Estimates for ideal, clean interfaces

formula & method & remark & work of separation [J/m²] \\
\hline
TlF$_3$(010) deposited on CuBSe$_2$(101) & ML-estimated r²SCAN+rVV10 & - & 1.06 \\
YPt$_2$(110) deposited on Li$_3$Sb(110) & ML-estimated r²SCAN+rVV10 & this method failed a lab check: work of separation & 2.01 \\
YPt$_2$(110) deposited on Sc$_2$Se$_3$(001) & ML-estimated r²SCAN+rVV10 & this method failed a lab check: work of separation & 1.32 \\
Fm-3m Co2MnSi(111) on Cmcm AgCuS(010) & ML-estimated r²SCAN+rVV10 & this method failed a lab check: work of separation & 2.54 \\
P41212 Ti5Si4(001) on Im-3m Na(100) & ML-estimated r²SCAN+rVV10 & - & 1.23 \\
TiSi$_2$(010) [Fddd] deposited on Mo(110) & ML-estimated r²SCAN+rVV10 & - & 4.24 \\
TbAs(100) deposited on Sr$_2$In$_2$O$_5$(100) & ML-estimated r²SCAN+rVV10 & this method failed a lab check: work of separation & 2.26 \\
VSi$_2$(11$\bar{2}$1) with a Pd(111) overlayer & ML-estimated r²SCAN+rVV10 & this method has passed no lab check, and failed one on pairs that react & 4.37 \\